Estimated by a model fitted to DFT

At the ML-predicted hybrid DFT (HSE06) level, a defect pair of a Li interstitial defect and a Li interstitial defect in 3C-silicon carbide (F-43m) shows a binding energy (energy cost of separating the pair) for neutral defects of -0.29 eV.

According to ML-estimated hybrid DFT (HSE06), a defect pair of Fe at the Hf position and an O monovacancy in monoclinic hafnium oxide (P2_1/c) has a binding energy (energy cost of separating the pair) for neutral defects of 5.05 eV.